# Learned estimates of DFT results for real and hypothetical materials

ML-r²SCAN predicts that monoclinic ordered Sr0.75Ca0.25TiSiO5 (Cc) has an estimated min. direct gap of 3.22 eV.
ML-HSE gives orthorhombic Ba2Ni3P2O10 (Pnma) an estimated min. direct gap of 4.61 eV.